Estimates from a network trained on simulations (not first-principles results).

- 1L zirconium trisulfide on an osmium(0001) electrode: ML-r2SCAN+rVV10 with HSE06 band edges (remark: this method failed a lab check) Schottky barrier height for electrons 0.14 eV
- 1L bismuth oxybromide on a Ti2CCl2 electrode: ML-r2SCAN+rVV10 with HSE06 band edges (remark: this method failed a lab check) Schottky barrier height for electrons -0.09 eV
- 1L zirconium disulfide on a molybdenum(110) electrode: ML-r2SCAN+rVV10 with HSE06 band edges (remark: this method failed a lab check) Schottky barrier height for electrons 0.55 eV
- 1L antimonene on a cobalt disilicide (110) electrode: ML-r2SCAN+rVV10 with HSE06 band edges (remark: this method failed a lab check) Schottky barrier height for electrons 0.84 eV